Crystal; Theory; Interfacial energy [J/m2]
MgRh–AlN (10-10) interface; ML-r²SCAN; 2.04